Learned estimates of DFT results for materials that may not exist (not calculations):

At the ML-r2SCAN+rVV10 with HSE06 band edges level, F4̄3m ZnSe(100) on a R3̄m YOF(0001) substrate shows a band offset VBM(ZnSe) − VBM(YOF) of 2.5 eV.
At the ML-r2SCAN with hybrid band edges level, Si with an a-Nd₀.₆Hf₀.₄O₁.₇ overlayer (remark: a learned potential made the glass; this method failed a lab check; 4f levels left out) shows a conduction-band offset ΔEc (Nd₀.₆Hf₀.₄O₁.₇ relative to Si) of 1.7 eV.